ML-r²SCAN predicts that TiCoCuSn in F4̄3m, No. 216 has an estimated VBM–CBM gap of 0.00 eV.
ML-r²SCAN gives the (201) surface of SrZn3Al2 in Cmmm an E_ads of H₂O (r2SCAN) of -0.69 eV.
ML-r2SCAN+rVV10 with HSE06 band edges gives ML BiOCl in contact with RuO₂(110) (remark: this method failed a lab check) a Schottky barrier height for electrons of 0.52 eV.
ML-r2SCAN+U gives the (100) surface of ZnAl2O4 in Fd-3m a surface formation energy of 1.81 J/m².
ML-r2SCAN+rVV10 predicts that a Pb(001)/Zr-ended Zr₂SnC(0001) stack (remark: this method failed a lab check) has a work of separation of 2.57 J/m².
ML-r²SCAN predicts that K₁₂Na₆Cd₅Si₃O₂₀ in R3m, No. 160 has an estimated VBM–CBM gap of 1.89 eV.
ML-HSE06 predicts that a substitutional Sb impurity (Sb_Te) in Te (tellurium) in R3̄, No. 148 (remark: further charges may be stable) has a charge-state transition level (0/1−) referenced to the VBM of 0.01 eV.
ML-r2SCAN+rVV10 gives YTa₃S₆ in P6₃22, No. 182 (temperature: 300) an isotopically pure average lattice thermal conductivity at room temperature (r2SCAN, BTE) of 16.2 W/(m·K).